Rough figures, taken from calculations and perturbed at random

{"compound": "4H-SiC", "system": "boron-chlorine pair (B(Si)–Cl(C))", "method": "approximate HSE06", "binding energy of the complex for n-type limit, E_F = E_c (positive = bound) [eV]": 1.2}
{"compound": "monoclinic HfO2", "system": "barium-tantalum pair (Ba(Hf)–Ta(Hf))", "method": "approximate HSE06", "binding energy of the complex for Ba(Hf)^{-2} + Ta(Hf)^{+1} -> (Ba(Hf)–Ta(Hf))^{-1} (positive = bound) [eV]": 0.28}